Machine-learning estimates, not calculations

Calculations on Ga on Zr's site next to interstitial Co in monoclinic ZrO2 (space group P21/c) with ML-predicted HSE06 yield a binding energy (positive if they attract) (Fermi level at the host's own trapped hole's level) of 0.56 eV.